Learned estimates of DFT results for known or invented materials

Q: What does an ML model of a dielectric-dependent hybrid + spin-orbit coupling give for the interface of Ca0.5Pb0.5HfO3 with NaNbO3 on a (001) BiInO3 substrate (remark: this method failed a lab check)?
A: The band offset VBM(Ca0.5Pb0.5HfO3) − VBM(NaNbO3) is 0.65 eV.

Q: What does an ML model of a dielectric-dependent hybrid + spin-orbit coupling give for BiAl0.75Y0.25O3/SrZrO3 on BaTi0.5Sn0.5O3(001) (remark: this method failed a lab check)?
A: The band offset VBM(BiAl0.75Y0.25O3) − VBM(SrZrO3) is 0.86 eV.

Task: estimate the ML model of a dielectric-dependent hybrid + spin-orbit coupling result for the interface of β-(Al0.125Ga0.875)2O3 with β-Al0.75In0.5Ga0.75O3 on a (−201) β-AlIn0.25Ga0.75O3 substrate (remark: this method failed a lab check).
Answer: band offset VBM(β-Al0.25Ga1.75O3) − VBM(β-Al0.75In0.5Ga0.75O3) -0.34 eV

Task: estimate the ML model of a dielectric-dependent hybrid + spin-orbit coupling result for the interface of β-(Al0.25Ga0.75)2O3 with β-(Al0.75In0.25)2O3 on a (010) β-Al1.5Ga0.5O3 substrate (remark: this method failed a lab check).
Answer: band offset VBM(β-Al0.5Ga1.5O3) − VBM(β-Al1.5In0.5O3) 0.28 eV